Learned estimates of DFT results for real and hypothetical materials:

Formula, Symmetry, Theory, Estimated gap slope with log volume [eV]
Fe2Cu3SrSb2O12, Pn-3, ML-r2SCAN+U, -1.13